Ba3 P2 Pb1 Rb1 Se8 (space group I-4m2)
functional: ML-r2SCAN+rVV10
bulk modulus: 33.5 GPa

Ti3Sb/AlSb (110)
functional: ML-r²SCAN
interface energy: 0.59 J/m²

Ag1 Ba4 Li3 Sc4 Se8 Te4 (space group Cmcm)
functional: ML-r²SCAN
estimated band gap: 1.09 eV

CaZrSi2O7 (space group C2), Zn on Si's site, in the growth that favours it most
functional: ML-r2SCAN with HSE06 band edges
remark: further charges may be stable
formation energy with Fermi level in mid gap: 1.69 eV

I5 V1 Y1 (space group P2/c)
functional: ML-HSE06
estimated band gap: 3.22 eV

Ca2 La1 O6 Ru1 (space group P21)
functional: ML-r2SCAN+rVV10
mean linear thermal expansion at 300 K: 8.1 ppm/K

Ge2 P1 Ru3 Sc3 (space group P-62m)
functional: ML-r²SCAN
estimated band gap: 0.00 eV

amorphous Si71Mg29 oxynitride with 30% N
functional: ML-r²SCAN
remark: a learned potential made the glass
formation energy: -2.29 eV/atom

Cmcm ZrTe5(021) on P-31m InSiTe3(0001)
functional: ML-r2SCAN+rVV10 with HSE06 band edges
remark: this method failed a lab check
electron barrier: 0.17 eV

Ag1 S2 Sc1 (space group C2/m)
functional: ML-HSE06
estimated band gap: 2.12 eV

Sc2AlB6 (space group P6/mmm)
functional: ML-r²SCAN
shear modulus: 178 GPa

amorphous S0.95As0.05
functional: ML-r2SCAN+rVV10
remark: a learned potential made the glass
density: 2.13 g/cm³

RbDyS2 (10-14)/CuInS2 (101) junction
functional: ML-r2SCAN+rVV10 with HSE06 band edges
remark: 4f levels left out
valence offset (film less substrate): -0.54 eV

Co2 Cr1 In1 (space group Fm-3m)
functional: ML-r²SCAN
plasma frequency: 2.94 eV

In2 Li1 Pd1 (space group Fm-3m), (111) surface plane
functional: ML-RPBE
adsorption energy of CO by RPBE: -0.37 eV

K2AlF5·H2O (space group Cmcm)
functional: ML-r²SCAN
bulk modulus: 36.5 GPa